# ML estimates for known or invented materials

We ran ML-r2SCAN+rVV10 on an orthorhombic SrZrO3(001)/rhombohedral MgB9N(0001) stack and found that its shortest nearest-neighbour distance across the interface is 1.5 angstrom.

We ran ML-r²SCAN on VPd [P4/mmm] and found that its absolute DOS spin polarization at EF is 0 %.

We ran ML-HSE on orthorhombic CaZn(VO4)(OH) [No. 19] and found that its αel is 11 Å³ per formula unit.

When trigonal BaLa4Zn2Si5 [No. 147] is calculated with ML-r²SCAN, the figure of merit ρ0λ is 44 ×10⁻¹⁶ Ω m².

When P213 PtAl(100) on I4/mmm BaO2(001) is calculated with ML-r2SCAN+rVV10, the shortest nearest-neighbour distance across the interface is 1.7 angstrom.

We ran ML-r2SCAN+rVV10 on K2Sc2ZrS6 [C2/m] and found that its Debye temperature from the first moment of the phonon density of states is 389 K.

We ran ML-r²SCAN on tetragonal Cu3AlSe4 [No. 121] and found that its total DOS at the Fermi energy is 0.7 per eV per atom.

When monoclinic Nb2Pd4Pt3 [No. 12] is calculated with ML-r²SCAN, the imaginary part of the interband dielectric function at 0.75 eV is 47.

When a (110) slab of tetragonal Ra2SnO4 [No. 139] (from the bulk band edges) is calculated with ML-r²SCAN, the electron affinity is 2.5 eV.

We ran ML-r²SCAN on a (011) slab of orthorhombic Rb2CuAuO4 [No. 38] (from the bulk band edges) and found that its electron affinity is 2.9 eV.

When MgTiFeCu2Pd10 [I4/mmm] is calculated with ML-r²SCAN, the imaginary part of the interband dielectric function at 1.5 eV is 44.

We ran ML-r²SCAN on Ca2ZrSnO6 [R3] and found that its effective longitudinal optical phonon frequency is 75 meV.

When trigonal Ca2Cu4ZnAl [No. 164] is calculated with ML-r²SCAN, the imaginary part of the interband dielectric function at 1.25 eV is 10.

We ran ML-r²SCAN on CeZn2F8 [I-42m] and found that its predicted minimum vertical band gap in the presence of SOC is 2.0 eV.

When a tetragonal TaTe4(100)/hexagonal Ti2GaC(0001) stack is calculated with ML-r2SCAN+rVV10, the ΔΦ (TaTe4 relative to Ti2GaC) is 0.0 eV.

When monoclinic AgPrSiTe4 [No. 4] is calculated with ML-r2SCAN+rVV10 and r2SCAN, the polaron mass for electrons is 0.6 m_0.

When MnFeCo [I4mm] is calculated with ML-r²SCAN, the degree of spin polarisation at the Fermi energy is -21 %.

When orthorhombic Y2SrS [No. 63] is calculated with ML-r²SCAN, the imaginary part of the interband dielectric function at 1.5 eV is 14.

We ran ML-r2SCAN shifted to the HSE06 gap on orthorhombic Cs3BiO5 [No. 63] and found that its index of refraction for c-polarized light (589 nm) is 1.9.

We ran ML-r2SCAN+rVV10, against HSE06's band edges on hydrogen at an interstitial site in trigonal ordered ZnS0.25Se0.75 [No. 156] and found that its distance of the deepest charge transition level from the closer band edge is 0.9 eV.

We ran ML-r2SCAN+rVV10 with HSE06 band edges on rhombohedral TlBiTe2(10-14) on a rhombohedral ZnSnO3(11-20) substrate and found that its barrier height for electrons going from ZnSnO3 to TlBiTe2 is -0.2 eV.

When Ca4Mg3I14 [P-62m] is calculated with ML-r2SCAN+SOC, the r2SCAN+SOC band gap is 3.3 eV.

When cubic Th3Ni4Rh13 [No. 223] is calculated with ML-r²SCAN, the plasmonic figure of merit −ε′/ε″ at 633 nm is 0.3.

When Cs2SrCdI6 [P-3m1] is calculated with ML-r2SCAN+rVV10 and r2SCAN, the integrated IR intensity (strongest peak) is 298 km/mol.

When orthorhombic ordered TiGeSe0.875S0.125 [No. 29] is calculated with ML-r²SCAN, the vibrational free energy F_vib at T = 1000 K is -351 meV/atom.

We ran ML-r²SCAN on orthorhombic Sr11Y3 [No. 71] and found that its resistivity–mean free path product along the worst axis is 87 ×10⁻¹⁶ Ω m².

We ran ML-r²SCAN on tetragonal KPt4Ga4 [No. 97] and found that its C13 is 84 GPa.

We ran ML-r²SCAN on Ca3Pt2Ga7 [R-3m] and found that its reflectance (λ = 450 nm) is 53 %.

We ran ML-r²SCAN on hexagonal Zr3Cu2Fe3 [No. 189] and found that its Fermi velocity vF (rms) is 2.6 ×10⁵ m/s.

When ScZrMg [Cmcm] is calculated with ML-r²SCAN, the electronic density of states at the Fermi level N(EF) is 0.8 per eV per atom.

When trigonal Ag2IrGa [No. 149] is calculated with ML-r²SCAN, the reflectance (λ = 550 nm) is 52 %.

We ran ML-r2SCAN+U on filled skutterudite EuRu4P12 and found that its mean-field estimate of the ordering temperature is 16 K.